{"compound": "triclinic AgP15", "space_group": "P-1, #2", "system": "carbon atom occupying a phosphorus lattice site", "method": "ML-hybrid DFT (HSE06)", "remark": "further charges may be stable", "transition level above valence band (0/-1) [eV]": 0.5}
{"compound": "hexagonal Sc", "space_group": "P6_3/mmc, #194", "system": "dilute Cr solute", "method": "ML-DFT (r2SCAN)", "heat of solution from its element [eV]": 0.7}
{"compound": "rhombohedral PdCoO2(0001) on top of rock-salt LiI(100)", "method": "ML-r²SCAN+rVV10", "remark": "this method failed a lab check", "work of separation [J/m²]": 1.4}
{"compound": "P4/nmm LaCuOSe(100) on Fm-3m Rb2PtCl6(111)", "method": "ML-r²SCAN+rVV10 with HSE06 band edges", "valence offset (film less substrate) [eV]": 2.2}
{"compound": "rhombohedral W3S4 (10-14)", "space_group": "R-3, #148", "method": "ML-BEEF-vdW, on RPBE's structures", "adsorption energy of H by BEEF-vdW [eV]": 0.1}
{"compound": "hexagonal CaHf20Nb2Cu4N27", "space_group": "P-6m2, #187", "system": "neutral missing nitrogen atom, at the N-rich extreme", "method": "ML-DFT (r2SCAN)", "defect formation energy [eV]": 1.5}
{"compound": "a-Si0.7Al0.17La0.13O1.85", "method": "ML-r²SCAN+rVV10", "remark": "a learned potential made the glass", "density [g/cm³]": 3.0}
{"compound": "Hf2Ni on Cd2SeTe(110)", "method": "ML-DFT (r2SCAN)", "interface energy [J/m²]": 0.1}
{"compound": "tetragonal MgRh4B4", "space_group": "P4_2/nmc, #137", "method": "ML-DFT (r2SCAN)", "energy of formation [eV per atom]": -0.4}
{"compound": "LaB3O6", "space_group": "C2/c", "system": "at 300 K", "method": "ML-DFT (r2SCAN)", "isotopically pure lattice thermal conductivity [W/(m K)]": 6}
{"compound": "tetragonal K2MgGeTe4", "space_group": "I-42m, #121", "method": "ML-r²SCAN+rVV10", "mean lattice thermal conductivity with one isotope of each element at 300 K by the Boltzmann equation in r2SCAN [W/(m K)]": 1.3}
{"compound": "orthorhombic TiInB (115)", "space_group": "Fmm2, #42", "method": "ML-DFT (r2SCAN)", "surface energy [J/m²]": 1.3}